Machine-learning estimates, not calculations

- beta-Ga2O3 [C2/m], Fe on Ga's site next to Hf on Ga's site: estimated HSE06 (remark: shallow levels aren't counted) depth of the +1/0 level below the CBM 0.94 eV
- bulk 2H-WS2, carbon atom occupying a sulfur site paired with a Hf_W substitution: ML-HSE06 binding energy (positive if they attract) (C_S(0) + Hf_W(0) → C_S–Hf_W(0)) 0.51 eV
- SiGe, ordered as zinc blende (the real alloy is random), Pt at a Si site next to a N_i interstitial: ML-predicted HSE06 (remark: shallow levels aren't counted) 0/-1 transition level relative to the CBM (downward) 0.6 eV
- cassiterite (SnO2), complex of gallium replacing a tin atom and a nickel atom at an interstitial site: surrogate HSE06 pair binding energy at total charge +1 1.47 eV
- CaF2 [Fm-3m], one O atom in an interstitial position in the first coordination shell of Sn at a site normally held by Ca: ML-HSE06 stabilization energy of the pair in Sn_Ca(+2) + O_i(-1) → Sn_Ca–O_i(+1) 1.43 eV
- θ-Al2O3, nearest-neighbour pair of the Al vacancy and substitutional Li on the Al site: ML-estimated HSE06 (remark: shallow levels aren't counted) -4/-5 charge-state transition energy above the VBM 3.27 eV
- zinc-blende GaAs, single Te atom replacing As paired with a single Ga interstitial at nearest-neighbour distance: estimated HSE06 energy released by the reaction Te_As(+1) + Ga_i(+1) + 2 e⁻ → Te_As–Ga_i(0) -0.03 eV
- orthorhombic Si2N2O, Li_Si-S_O complex: estimated HSE06 (remark: shallow levels aren't counted) transition level above valence band (-2/-3) 4.05 eV
- hexagonal La2O3, F_O-Na_La complex: ML-predicted HSE06 binding energy (positive if they attract) (F_O(+1) + Na_La(-2) → F_O–Na_La(-1)) 0.54 eV
- wurtzite AlN, Ni_Al-V_N complex: ML-estimated HSE06 (remark: shallow levels aren't counted) (0/-1) level measured from the valence band maximum 4.02 eV
- monoclinic HfO2 [P21/c], nearest-neighbour configuration of one Ca atom in place of a host Hf atom and one Ca atom in place of a host Hf atom: estimated HSE06 (remark: shallow levels aren't counted) -2/-4 ionization level above the VBM 2.04 eV
- zinc-blende InP [F-43m], As at a site normally held by In and substitutional Ca on the In site on neighbouring sites: ML-HSE06 binding energy (positive if they attract) (As_In(0) + Ca_In(-1) → As_In–Ca_In(-1)) 0.23 eV
- bixbyite Y2O3, Mg substituting for Y directly beside the Mn_Y substitutional defect: estimated HSE06 defect-pair binding energy for Mg_Y(0) + Mn_Y(+1) → Mg_Y–Mn_Y(+1) 0.66 eV
- wurtzite GaN, Si on Ga's site next to a vacancy of Ga: estimated HSE06 binding energy (positive if they attract) (Fermi level at the valence band's top) -0.3 eV
- C [Fd-3m], Mo migration by the vacancy mechanism, diamond-cubic, on C's site, paired with a vacancy of C, charge -2: ML-HSE06 migration enthalpy 8.23 eV
- β-Si3N4, nearest-neighbour configuration of a single P atom replacing N and Be substituting for Si: ML-HSE06 (remark: shallow levels aren't counted) +4/+3 thermodynamic level (from VBM) 0.12 eV
- tetragonal SrTiO3 [I4/mcm], Fe at a Sr site next to Si at a Ti site: ML-HSE06 energy released by the reaction Fe_Sr(+1) + Si_Ti(0) → Fe_Sr–Si_Ti(+1) -0.04 eV
- bixbyite Sc2O3, Ta on interstitial sites in charge state +3: estimated HSE06 migration barrier 2.28 eV
- 2H-WSe2, complex of fluorine replacing a selenium atom and substitutional fluorine on the selenium sublattice: estimated HSE06 complex binding energy with E_F at the valence band's top 0.36 eV
- alpha-quartz SiO2 [P3221], substitutional zinc on the silicon sublattice paired with a K_i interstitial: estimated HSE06 binding energy when E_F lies at the valence band's top 0.53 eV
- bixbyite In2O3 [Ia-3], Be_In-C_In pair: surrogate HSE06 (remark: shallow levels aren't counted) location of ε(+3/+2) above the valence band edge 0.23 eV
- zinc-blende CdTe, Y_Cd-V_Te complex: ML-estimated HSE06 (remark: shallow levels aren't counted) 0/-1 thermodynamic level (from VBM) 1.51 eV
- 4H-SiC, single B atom replacing Si paired with Sn substituting for Si at nearest-neighbour distance: surrogate HSE06 charge-conserving binding energy for B_Si(0) + Sn_Si(0) → B_Si–Sn_Si(0) 0.24 eV
- silicon, phosphorus in place of one silicon atom paired with a Si_i interstitial: surrogate HSE06 binding energy (positive if they attract) (P_Si(+1) + Si_i(-1) → P_Si–Si_i(0)) 1.2 eV